Predictions of a model fitted to DFT for possibly hypothetical materials (not simulated directly).

Calculations on the β-Al₀.₇₅In₀.₅Ga₀.₇₅O₃/β-Al₀.₂₅In₀.₅Ga₁.₂₅O₃ interface on a (010) β-Ga₂O₃ substrate with an ML model of a dielectric-dependent hybrid + spin-orbit coupling (remark: this method failed a lab check) yield a conduction band discontinuity ΔEc (positive if higher in the second layer) of -0.3 eV. With ML-r2SCAN on a learned potential's paths, we obtain for cobalt vacancy hopping in Co₃NbC₂ (R3̄m, #166) (path: the easiest) an activation energy for migration of 1.8 eV. Calculations on the CsBaAs₃(010) surface (C2/m, #12) with ML-r²SCAN yield an ionisation energy of 2.9 eV. With ML-r²SCAN, we obtain for a Nb₃Ir gate electrode on a-Al₂O₃ (remark: a learned potential made the glass) an unrelaxed work of separation of 2.7 J/m².